Approximate values: calculated results with some random noise added.

Turning to Mo-vacancy-assisted migration of Mo-site Ru in bcc molybdenum (Im-3m), the approximate r²SCAN maximum E_saddle among steps that move the dopant amounts to 1.89 eV.
The E_c(BiBrTe) - E_c(MoTeSe) obtained with approximate r2SCAN+rVV10 with HSE06 band edges for BiBrTe on MoTeSe is about -0.37 eV.
We consider the Se–vacancy complex (Se(As)–V(As)) in zinc-blende gallium arsenide (remark: the host may rearrange around Se_As–v_As(0); Se_As–v_As can rearrange into a lower defect), for which the approximate r²SCAN charge-state transition level (+2/0) referenced to the VBM is 0.39 eV.
Estimated ideal work of separation for Ba2CaWO6 (112) (I4/m) with a CaTa4O11 (10-12) (P6_322) overlayer (approximate r2SCAN+rVV10): 1.1 J/m^2.
What does approximate HSE give for the pairing energy (neutral pair from neutral constituents, > 0 is attractive) of Sn on Si's site next to interstitial O in diamond cubic Si (Fd-3m)? about -0.04 eV.
The approximate HSE number for the pairing energy (neutral pair from neutral constituents, > 0 is attractive) of the Cu–Te complex (Cu(Ga)–Te(As)) in zinc-blende gallium arsenide (F-43m) is about 1.6 eV.
Note that the approximate r²SCAN migration barrier in all three dimensions for O migration by the vacancy mechanism in Si (Fd-3m, diamond-cubic, on Si's site, paired with a vacancy of Si, charge -1, unpaired electrons: 1) (remark: The program warned of excitonic_instability at the lowest form or on the highest hop, so an electronic state may not be the lowest; In HSE06 the form with 3 unpaired electrons is 0.09 eV lower, and its own barrier is 2.28 eV) is about 1.89 eV.
